## Ag3TaS4 in P-43m, at 300 K
ML-r²SCAN+rVV10 results
κL (isotopically pure): 1.9 W m⁻¹ K⁻¹

## Ba₄HfU₃Cu₄S₁₆ in R-3m, calculated at 300 K
ML-r²SCAN+rVV10 results
κL (isotopically pure): 1.3 W m⁻¹ K⁻¹

## La3GdO6 in Ia-3, temperature: 300
ML-r²SCAN results
lattice contribution to the thermal conductivity at 300 K (directional average, single isotope per element, r2SCAN + BTE): 6 W m⁻¹ K⁻¹

## Mg₂Ga₂Te₃S₂ in P-3m1, calculated at 300 K
ML-r²SCAN+rVV10 results
κL (isotopically pure): 4 W m⁻¹ K⁻¹

## CaAl₂O(GaO₃)₂ in R-3c, calculated at 300 K
ML-r²SCAN results
κL (isotopically pure): 6 W m⁻¹ K⁻¹

## Al(NH₃)PO₄ in P3, temperature: 300
ML-r²SCAN results
lattice contribution to the thermal conductivity at 300 K (directional average, single isotope per element, r2SCAN + BTE): 5 W m⁻¹ K⁻¹

## YLuIn₂B₄O₁₂ in Cm, calculated at 300 K
ML-r²SCAN results
κL (isotopically pure): 4 W m⁻¹ K⁻¹

## CaSiRuW₉O₂₁ in P4/mmm, calculated at 300 K
ML-r²SCAN results
κL (isotopically pure): 8 W m⁻¹ K⁻¹

## ordered Zn₀.₂Mg₀.₈Te in P-1, temperature: 300
ML-r²SCAN+rVV10 results
lattice contribution to the thermal conductivity at 300 K (directional average, single isotope per element, r2SCAN + BTE): 5 W m⁻¹ K⁻¹

## NaNi₂InO₆ in R3, calculated at 300 K
ML-r²SCAN+U results
κL (isotopically pure): 13 W m⁻¹ K⁻¹

## ordered Sr₀.₂₅Ca₀.₇₅SnO₃ in P1
ML-r²SCAN results
lattice contribution to the thermal conductivity at 300 K (directional average, single isotope per element, r2SCAN + BTE): 4 W m⁻¹ K⁻¹

## BaBe₄Te₄Se in R3m, temperature: 300
ML-r²SCAN results
lattice contribution to the thermal conductivity at 300 K (directional average, single isotope per element, r2SCAN + BTE): 8 W m⁻¹ K⁻¹

## ordered ZnSe₀.₅Te₀.₅ in P-4m2, temperature: 300
ML-r²SCAN results
lattice contribution to the thermal conductivity at 300 K (directional average, single isotope per element, r2SCAN + BTE): 14 W m⁻¹ K⁻¹

## Sr₃H₄O in P-3m1, temperature: 300
ML-r²SCAN+rVV10 results
lattice contribution to the thermal conductivity at 300 K (directional average, single isotope per element, r2SCAN + BTE): 6 W m⁻¹ K⁻¹

## CsLi2AsO4 in C2/c
ML-r²SCAN results
lattice contribution to the thermal conductivity at 300 K (directional average, single isotope per element, r2SCAN + BTE): 1.5 W m⁻¹ K⁻¹

## PoS₂O₅ in C2/c, calculated at 300 K
ML-r²SCAN+rVV10 results
κL (isotopically pure): 1.3 W m⁻¹ K⁻¹

## Sr₁₀RuN₂O₁₈ in P3, calculated at 300 K
ML-r²SCAN results
κL (isotopically pure): 1.3 W m⁻¹ K⁻¹

## Mg₂CaSe₃ in Cc, calculated at 300 K
ML-r²SCAN results
κL (isotopically pure): 4 W m⁻¹ K⁻¹

## LiAsSe₂ in Pm, calculated at 300 K
ML-r²SCAN+rVV10 results
κL (isotopically pure): 2.4 W m⁻¹ K⁻¹

## KVO₂(OH)₂ in P2₁2₁2₁
ML-r²SCAN results
lattice contribution to the thermal conductivity at 300 K (directional average, single isotope per element, r2SCAN + BTE): 1.0 W m⁻¹ K⁻¹

## Ra₃Mo₂O₉ in R-3c, calculated at 300 K
ML-r²SCAN results
κL (isotopically pure): 1.1 W m⁻¹ K⁻¹

## ordered RbSn₀.₅Si₀.₅Te₂ in P2₁/c, calculated at 300 K
ML-r²SCAN+rVV10 results
κL (isotopically pure): 0.28 W m⁻¹ K⁻¹

## K₅Pb₃O₁₅Cl in Pm, calculated at 300 K
ML-r²SCAN results
κL (isotopically pure): 0.8 W m⁻¹ K⁻¹

## AgBe₂GaTe₄ in I-42m
ML-r²SCAN results
lattice contribution to the thermal conductivity at 300 K (directional average, single isotope per element, r2SCAN + BTE): 7 W m⁻¹ K⁻¹

## CaTm₂Te₄ in P2/m, calculated at 300 K
ML-r²SCAN results
κL (isotopically pure): 3 W m⁻¹ K⁻¹

## Sr3CaSe4 in P4/mmm, at 300 K
ML-r²SCAN+rVV10 results
κL (isotopically pure): 10 W m⁻¹ K⁻¹

## SrAl₂SiP₄ in R3, temperature: 300
ML-r²SCAN+rVV10 results
lattice contribution to the thermal conductivity at 300 K (directional average, single isotope per element, r2SCAN + BTE): 5 W m⁻¹ K⁻¹

## CaBiO₂Br in P2₁/m, temperature: 300
ML-r²SCAN results
lattice contribution to the thermal conductivity at 300 K (directional average, single isotope per element, r2SCAN + BTE): 2.7 W m⁻¹ K⁻¹

## As₂Te₃ in C2/m, temperature: 300
ML-r²SCAN results
lattice contribution to the thermal conductivity at 300 K (directional average, single isotope per element, r2SCAN + BTE): 1.1 W m⁻¹ K⁻¹

## Sr₂ThSe₄ in P3₁21
ML-r²SCAN+rVV10 results
lattice contribution to the thermal conductivity at 300 K (directional average, single isotope per element, r2SCAN + BTE): 1.3 W m⁻¹ K⁻¹

## Ca2LaYGa2O8 in P21/m
ML-r²SCAN results
lattice contribution to the thermal conductivity at 300 K (directional average, single isotope per element, r2SCAN + BTE): 2.5 W m⁻¹ K⁻¹

## NaLa₂GaS₅ in P2₁, temperature: 300
ML-r²SCAN+rVV10 results
lattice contribution to the thermal conductivity at 300 K (directional average, single isotope per element, r2SCAN + BTE): 1.1 W m⁻¹ K⁻¹